Estimated by a model fitted to DFT

Calculations on a Cu(001) coating on BaO-terminated cubic perovskite-type BaSnO₃(001) with ML-estimated r2SCAN+rVV10 (remark: this method failed a lab check: a work of adhesion's change between two substrates) yield an ideal work of separation of 0.8 J m⁻².

Calculations on C2/m CuAl(10-1) on Fm-3m YSe(100) with ML-estimated r2SCAN+rVV10 yield an ideal work of separation of 1.6 J m⁻².

With ML-estimated r2SCAN+rVV10, we obtain for the P-42₁c Pd₄S(110)/Fm-3m AcH₂(111) interface an ideal work of separation of 3 J m⁻².

Calculations on the Pm-3m KZnF₃(110)/Ia-3 La₂O₃(110) interface with ML-estimated r2SCAN+rVV10 yield an ideal work of separation of 0.8 J m⁻².

With ML-estimated r2SCAN+rVV10, we obtain for Im-3m V(100) on Fm-3m CdO(100) (remark: this method failed a lab check: work of separation) an ideal work of separation of 2.8 J m⁻².

With ML-estimated r2SCAN+rVV10, we obtain for the P-4m2 CdZnTe₂(100) [zincblende (110)]/Fd-3m C(110) interface an ideal work of separation of 1.6 J m⁻².

With ML-estimated r2SCAN+rVV10, we obtain for I4/mmm WSi2(001) on Fm-3m Ag(111) an ideal work of separation of 2.2 J m⁻².

With ML-estimated r2SCAN+rVV10, we obtain for a Ba(110) coating on orthorhombic perovskite-type LaGaO₃(100) (remark: this method failed a lab check: a work of adhesion's change between two substrates) an ideal work of separation of 1.7 J m⁻².

Calculations on the Cmcm ScSi(001)/P4/mmm FePt(101) interface with ML-estimated r2SCAN+rVV10 yield an ideal work of separation of 3 J m⁻².

Calculations on the I4/mcm CuAl₂(110)/R-3m Sb₂Te₃(0001) interface with ML-estimated r2SCAN+rVV10 (remark: this method failed a lab check: work of separation) yield an ideal work of separation of 0.6 J m⁻².

With ML-estimated r2SCAN+rVV10, we obtain for the P4/mmm MnGa(001)/I4/m Nb₅Te₄(110) interface an ideal work of separation of 1.7 J m⁻².

Calculations on the P-3m1 SrZn₂P₂(0001)/Fddd RuGa₂(001) interface with ML-estimated r2SCAN+rVV10 yield an ideal work of separation of 1.6 J m⁻².

With ML-estimated r2SCAN+rVV10, we obtain for P6/mmm SrPd5(0001) on P63/mmc Cr2AlC(0001) an ideal work of separation of 5.1 J m⁻².

With ML-estimated r2SCAN+rVV10, we obtain for the R-3m Bi(01-12)/P4₂/mcm AgTaF₆(110) interface (remark: this method failed a lab check: work of separation) an ideal work of separation of 0.3 J m⁻².

With ML-estimated r2SCAN+rVV10, we obtain for P63/m Nb3Se4(10-10) on I4/mmm Pt2Si(100) an ideal work of separation of 1.6 J m⁻².

Calculations on the P-3m1 Tm₂O₂S(0001)/P-3m1 BaMg₂Bi₂(0001) interface with ML-estimated r2SCAN+rVV10 yield an ideal work of separation of 0.9 J m⁻².

With ML-estimated r2SCAN+rVV10, we obtain for the Pm-3n Nb₃Pt(111)/Fd-3m C(111) interface (remark: this method failed a lab check: work of separation) an ideal work of separation of 5.4 J m⁻².

With ML-estimated r2SCAN+rVV10, we obtain for the Fd-3m LaMg₂(110)/Im-3m Ra(110) interface an ideal work of separation of 0.9 J m⁻².

With ML-estimated r2SCAN+rVV10, we obtain for the R-3m PdCoO₂(0001)/Im-3m W(100) interface an ideal work of separation of 5.8 J m⁻².

With ML-estimated r2SCAN+rVV10, we obtain for the I-42d AgInSe₂(110)/F-43m CdSe(110) interface an ideal work of separation of 0.9 J m⁻².

Calculations on P63/mmc MoS2(0001) on I-42d CuAlSe2(101) with ML-estimated r2SCAN+rVV10 yield an ideal work of separation of 0.2 J m⁻².

With ML-estimated r2SCAN+rVV10, we obtain for the Fm-3m ThSe(100)/Pm-3m YB₆(111) interface an ideal work of separation of 1.5 J m⁻².

With ML-estimated r2SCAN+rVV10, we obtain for Fm-3m Al(110) on P21 Te2O5(100) (remark: this method failed a lab check: work of separation) an ideal work of separation of 3.3 J m⁻².

With ML-estimated r2SCAN+rVV10, we obtain for the Pm-3n Nb₃Sn(110)/P2₁/c SrNb₂O₆(010) interface (remark: this method failed a lab check: work of separation) an ideal work of separation of 2.2 J m⁻².

With ML-estimated r2SCAN+rVV10, we obtain for P-3m1 HfTe2(0001) on I41/amd ScVO4(100) (remark: this method failed a lab check: work of separation) an ideal work of separation of 0.3 J m⁻².

With ML-estimated r2SCAN+rVV10, we obtain for P4/mmm FeNi(001) on Pnma TiSi(210) an ideal work of separation of 4.2 J m⁻².

With ML-estimated r2SCAN+rVV10, we obtain for Fm-3m Co2FeSi(111) on Cmcm Ta3N5(001) (remark: this method failed a lab check: work of separation) an ideal work of separation of 3.6 J m⁻².

Calculations on a Pt(001) coating on thortveitite-type Y₂Si₂O₇(111) with ML-estimated r2SCAN+rVV10 (remark: this method failed a lab check: a work of adhesion's change between two substrates) yield an ideal work of separation of 1 J m⁻².

With ML-estimated r2SCAN+rVV10, we obtain for Pm-3m CsCl(110) on Fm-3m NaBr(110) an ideal work of separation of 0.6 J m⁻².

Calculations on the I4/mmm TiGa₃(101)/P-62m Pd₂Si(11-21) interface with ML-estimated r2SCAN+rVV10 yield an ideal work of separation of 3 J m⁻².

Calculations on I4/mcm Zr2Si(211) on P63/mmc Sm(0001) with ML-estimated r2SCAN+rVV10 yield an ideal work of separation of 2.6 J m⁻².

Calculations on a Cu₃Au(111) coating on antifluorite-type Na₂O(110) with ML-estimated r2SCAN+rVV10 (remark: this method failed a lab check: a work of adhesion's change between two substrates) yield an ideal work of separation of 1.1 J m⁻².